According to ML-DFT-r2SCAN, Cs4AlPt2F15 in C2/c (remark: without LO-TO splitting) has an ω_max(Γ) of 680 cm^-1.
At the ML-DFT-r2SCAN level, monoclinic In2NpY2Sr3O7 in P2_1/c (remark: without LO-TO splitting) shows an ω_max(Γ) of 576 cm^-1.
According to ML-r2SCAN+rVV10, triclinic GaBa3Te4Cl in P1 (remark: without LO-TO splitting) has an ω_max(Γ) of 226 cm^-1.
According to ML-DFT-r2SCAN, Sc2Ni3Si in P63/mmc (remark: without LO-TO splitting) has an ω_max(Γ) of 371 cm^-1.
At the ML-DFT-r2SCAN level, tetragonal WPtNb4Mn5Li in P4/mbm (remark: without LO-TO splitting) shows an ω_max(Γ) of 365 cm^-1.
According to ML-DFT-r2SCAN, rhombohedral AlLuSeS2 in R3m (remark: without LO-TO splitting) has an ω_max(Γ) of 452 cm^-1.
According to ML-DFT-r2SCAN, cubic WSnCu6Se8 in F-43m (remark: without LO-TO splitting) has an ω_max(Γ) of 283 cm^-1.
At the ML-DFT-r2SCAN level, orthorhombic In3Y2Ge in Pmm2 (remark: without LO-TO splitting) shows an ω_max(Γ) of 221 cm^-1.